Surrogate-model predictions for real and hypothetical materials:

Compound & Space group & Method & Hole mass [m_e] \\
\hline
CrAgSb$_4$O$_{12}$ & P1, triclinic & ML-r2SCAN+U & 13.2 \\